Machine-learning estimates, not calculations

- wurtzite GaN, first-neighbour pair formed by Ga at an interstitial site and one Nb atom in place of a host Ga atom: ML-predicted HSE06 binding energy (positive if they attract) (Nb_Ga(+2) + Ga_i(+1) → Nb_Ga–Ga_i(+3)) 0.48 eV
- monoclinic HfO2, nearest-neighbor pair of niobium on the hafnium site and a Li_Hf substitution: estimated HSE06 binding energy (positive if they attract) (Fermi level at mid-gap) 1.01 eV
- 4H-SiC, nearest-neighbor pair of a Cr interstitial and Ge at a C site: surrogate HSE06 binding energy of the complex formed via Ge_C(0) + Cr_i(0) → Ge_C–Cr_i(0) 0.28 eV
- germanium, first-neighbour pair formed by the Cu-on-Ge substitution and the Ge vacancy: ML-HSE06 binding energy with the Fermi level at the conduction band's bottom 0.34 eV
- α-Al2O3, N on O's site next to S on O's site: ML-estimated HSE06 pair binding energy at total charge 0 0.42 eV
- diamond (C), Be_i defect directly beside substitutional Cl on the C site: surrogate HSE06 binding energy (positive if they attract) (Fermi level at the conduction band's bottom) 3.46 eV
- β-Ga2O3 in C2/m, nearest-neighbor pair of an extra, interstitial Li atom and a Sn atom occupying a Ga site: surrogate HSE06 binding energy (positive if they attract) (Sn_Ga(+1) + Li_i(+1) + 2 e⁻ → Sn_Ga–Li_i(0)) -0.27 eV
- zinc-blende GaSb, F on Sb's site next to Zn on Ga's site: ML-estimated HSE06 neutral binding energy 0.89 eV
- monoclinic ZrO2, Lu_Zr substitutional defect directly beside interstitial Co: surrogate HSE06 complex binding energy for total charge -1 0.2 eV
- α-SnO in P4/nmm, N on O's site next to N on O's site: ML-HSE06 binding energy for E_F pinned at mid-gap -0.05 eV
- α-quartz SiO2, interstitial H next to interstitial K: surrogate HSE06 binding energy when E_F lies at the conduction band's bottom -0.38 eV
- SiGe, ordered as zinc blende (the real alloy is random), nearest-neighbour pair of the Be_i defect and the Sn_Ge substitutional defect: ML-predicted HSE06 binding energy (positive if they attract) (Sn_Ge(0) + Be_i(0) → Sn_Ge–Be_i(0)) 0.19 eV
- Si (silicon), complex formed by an oxygen interstitial defect and a vanadium interstitial defect: ML-predicted HSE06 hybrid DFT E_b (energy cost of separating the pair) for (O_i-vanadium_i)^• formed from O_i^× + vanadium_i^• 0.79 eV
- bixbyite Y2O3, complex of As in place of one O atom and substitutional Zn on the Y sublattice: ML-estimated HSE06 binding energy (positive if they attract) (As_O(0) + Zn_Y(-1) → As_O–Zn_Y(-1)) 1.39 eV
- crystalline InGaZnO4, with Ga and Zn ordered in rows, Sc at a site normally held by Zn in the first coordination shell of substitutional N on the O site: ML-predicted HSE06 defect-pair binding energy for N_O(+5) + Sc_Zn(+1) → N_O–Sc_Zn(+6) -2 eV
- bulk 2H-WS2, single La atom replacing W paired with the Cr interstitial at nearest-neighbour distance: ML-estimated HSE06 binding energy when E_F lies at the conduction band's bottom 1.27 eV
- sinoite (disilicon dinitride oxide), vanadium interstitial adjacent to a vacancy on the O sublattice: estimated HSE06 binding energy for V_O⁰ + vanadium_i⁰ → (V_O-vanadium_i)⁰ (> 0 is attractive) 1.91 eV
- wurtzite AlN, La_Al-Zr_Al pair: ML-predicted HSE06 pair binding energy at total charge +2 -0.22 eV
- hexagonal La2O3 in P-3m1, first-neighbour pair formed by the Al_La substitutional defect and Ni on the La sublattice: surrogate HSE06 binding energy at E_F = mid-gap 0.26 eV
- cubic BN, nearest-neighbour configuration of the Ti_B substitutional defect and a single Be interstitial: estimated HSE06 complex binding energy with E_F at mid-gap 0.27 eV
- zinc-blende ZnSe, N occupying one Se site directly beside an interstitial Fe atom: ML-predicted HSE06 fixed-charge binding energy (q = 0) 0.83 eV
- hafnon, HfSiO4, complex of B replacing a Si atom and a Re_Hf substitution: ML-HSE06 binding energy (positive if they attract) (B_Si(-1) + Re_Hf(+3) → B_Si–Re_Hf(+2)) 1.4 eV
- tetragonal SrTiO3 in I4/mcm, nearest-neighbor pair of Se on the O site and Ge replacing a Sr atom: estimated HSE06 pair binding energy (Ge_Sr(0) + Se_O(0) → Ge_Sr–Se_O(0)) 0.59 eV